Output of a DFT surrogate for possibly hypothetical materials (not simulated directly):

[ML-r2SCAN shifted to the HSE06 gap] Zr2PoCN3 in P1: birefringence at 589 nm = 0.81
[ML-r2SCAN shifted to the HSE06 gap] Mn8Tl3HgO8 in P4/nmm: predicted onset above band gap = 0.527 eV